## Co-B-Si glass (29 at.% B and 7 at.% Si, balance Co)
ML-r2SCAN results
remark: a learned potential made the glass
density: 7.74 g/cm³

## amorphous Hf49Al32Si19 oxynitride with 25% N
ML-r2SCAN+rVV10 results
remark: a learned potential made the glass
density: 6.69 g/cm³

## S-Si glass (14 at.% Si, balance S)
ML-r2SCAN+rVV10 results
remark: a learned potential made the glass
density: 2.05 g/cm³

## zirconium zinc oxide glass (Zr0.59Zn0.41O1.59)
ML-r2SCAN+rVV10 results
remark: a learned potential made the glass
density: 5.55 g/cm³

## amorphous Sb33La67
ML-r2SCAN+rVV10 results
remark: a learned potential made the glass
density: 6.32 g/cm³

## W-B-N glass (33 at.% B and 9 at.% N, balance W)
ML-r2SCAN results
remark: a learned potential made the glass
density: 15.50 g/cm³

## Ni-N glass (9 at.% N, balance Ni)
ML-r2SCAN results
remark: a learned potential made the glass
density: 8.63 g/cm³

## Si27.7Ga11.3O37.8N23.1 glass
ML-r2SCAN+rVV10 results
remark: a learned potential made the glass
density: 3.26 g/cm³